According to ML-r²SCAN+rVV10, P42/mnm MnO2(100) on Cmcm ZrGe2(001) (remark: this method failed a lab check) has a work of separation of 2.54 J/m².

According to ML-r²SCAN+rVV10, L10 NbIr(110)/hexagonal MoTe2(0001) (remark: this method failed a lab check) has a work of separation of 1.54 J/m².

At the ML-r²SCAN+rVV10 level, fcc Cu(111)/orthorhombic ScGe(111) (remark: this method failed a lab check) shows a work of separation of 2.57 J/m².

According to ML-r²SCAN+rVV10, cubic CuBr(100)/fluorite ThO2(111) (remark: this method failed a lab check) has a work of separation of 0.63 J/m².

According to ML-r²SCAN+rVV10, R-3m SrZrN2(10-14) on C2/c LaNbO4(110) (remark: this method failed a lab check) has a work of separation of 1.23 J/m².

According to ML-r²SCAN+rVV10, P-3m1 Pr2O3(0001) on I-42d CuBS2(110) (remark: this method failed a lab check) has a work of separation of 0.79 J/m².

At the ML-r²SCAN+rVV10 level, tetragonal SnF4(001)/tetragonal Bi2O2Se(101) (remark: this method failed a lab check) shows a work of separation of 0.29 J/m².

At the ML-r²SCAN+rVV10 level, hexagonal PtSn(10-10)/cubic NaBr(100), coincidence cell 3 (remark: this method failed a lab check) shows a work of separation of 0.29 J/m².

At the ML-r²SCAN+rVV10 level, delafossite PtCoO2(01-12)/tetragonal GeO2(100) (remark: this method failed a lab check) shows a work of separation of 1.07 J/m².

According to ML-r²SCAN+rVV10, rock-salt LiI(111)/hexagonal Mg(10-10) (remark: this method failed a lab check) has a work of separation of 0.47 J/m².

According to ML-r²SCAN+rVV10, orthorhombic RuAs2(010)/rhombohedral InSe(0001) (remark: this method failed a lab check) has a work of separation of 0.29 J/m².

At the ML-r²SCAN+rVV10 level, orthorhombic GaO2H(100)/tetragonal BaAl2Te4(100) (remark: this method failed a lab check) shows a work of separation of 0.28 J/m².

At the ML-r²SCAN+rVV10 level, cubic ZnS(111)A/bcc Ta(110) (remark: this method failed a lab check) shows a work of separation of 2.81 J/m².

According to ML-r²SCAN+rVV10, monoclinic ScNbO4(010)/rhombohedral AlF3(11-20), coincidence cell 2 (remark: this method failed a lab check) has a work of separation of 1.33 J/m².

According to ML-r²SCAN+rVV10, P21/m TiS3(101) on Pm-3m TmTl(111) (remark: this method failed a lab check) has a work of separation of 2.77 J/m².

At the ML-r²SCAN+rVV10 level, hexagonal WS2(0001)/orthorhombic CaCO3(100) (remark: this method failed a lab check) shows a work of separation of 0.28 J/m².

According to ML-r²SCAN+rVV10, Fm-3m LaTe(100) on R-3c TeO3(01-12) (remark: this method failed a lab check) has a work of separation of 4.62 J/m².

According to ML-r²SCAN+rVV10, L10 NbIr(101)/orthorhombic Y4C5(100) (remark: this method failed a lab check) has a work of separation of 2.58 J/m².

At the ML-r²SCAN+rVV10 level, orthorhombic YFeO3(110)/monoclinic ZrO2(110), coincidence cell 2 (remark: this method failed a lab check) shows a work of separation of 2.24 J/m².

According to ML-r²SCAN+rVV10, cubic BaF2(111)/tetragonal LuVO4(100) (remark: this method failed a lab check) has a work of separation of 0.89 J/m².

At the ML-r²SCAN+rVV10 level, Pnma SrNbO3(101) on Pbca HfO2(011) (remark: this method failed a lab check) shows a work of separation of 2.21 J/m².

At the ML-r²SCAN+rVV10 level, orthorhombic Cu3Sn(100)/cubic MgAg(111) (remark: this method failed a lab check) shows a work of separation of 1.92 J/m².

According to ML-r²SCAN+rVV10, cubic AlP(110)/tetragonal CuInSe2(101) (remark: this method failed a lab check) has a work of separation of 0.89 J/m².

At the ML-r²SCAN+rVV10 level, monoclinic As2Te3(001)/zinc-blende AlSb(110) (remark: this method failed a lab check) shows a work of separation of 0.49 J/m².

At the ML-r²SCAN+rVV10 level, Pnma IrSi(010) on R-3m YSCl(0001) (remark: this method failed a lab check) shows a work of separation of 0.23 J/m².

At the ML-r²SCAN+rVV10 level, Pnnm OsP2(101) on Pmn21 Ag3AsS4(010) (remark: this method failed a lab check) shows a work of separation of 1.51 J/m².

At the ML-r²SCAN+rVV10 level, P-4m2 InGaSb2(100) [zincblende (110)] on R3m InGaZnO4(11-20) (remark: this method failed a lab check) shows a work of separation of 0.82 J/m².

According to ML-r²SCAN+rVV10, tetragonal KAlF4(001)/tetragonal AgIn5Se8(001) (remark: this method failed a lab check) has a work of separation of 0.25 J/m².

At the ML-r²SCAN+rVV10 level, Fm-3m Pt(111) on Cmcm NbB(010) (remark: this method failed a lab check) shows a work of separation of 5.70 J/m².

According to ML-r²SCAN+rVV10, SiO2(001) [P43212]/tetragonal Pb2ZrTiO6(110) [perovskite (100)] (remark: this method failed a lab check) has a work of separation of 2.39 J/m².

At the ML-r²SCAN+rVV10 level, rhombohedral PdCoO2(01-12)/CaFe2O4-type SrIn2O4(001) (remark: this method failed a lab check) shows a work of separation of 1.50 J/m².

According to ML-r²SCAN+rVV10, C49 ZrSi2(021)/TiSi2(010) [Fddd], coincidence cell 2 (remark: this method failed a lab check) has a work of separation of 2.64 J/m².